Estimated by a model fitted to DFT

ML-predicted r2SCAN+rVV10 predicts that a Sc(0001) coating on α-MoB-type WB(110) (remark: this method has passed no lab check, and failed one on pairs that react) has an interfacial work of separation of 4.16 J/m².

ML-predicted r2SCAN+rVV10 predicts that Na(110) on MgWO4(010) (wolframite structure) (remark: this method failed a lab check: a work of adhesion's change between two substrates) has an interfacial work of separation of 0.56 J/m².

ML-predicted r2SCAN+rVV10 gives cubic CoSi(110) on top of Cu3Au-type VIr3(110) an interfacial work of separation of 4.67 J/m².

ML-predicted r2SCAN+rVV10 predicts that F-43m ZnSe(110) on R-3m NaInSe2(10-14) has an interfacial work of separation of 0.45 J/m².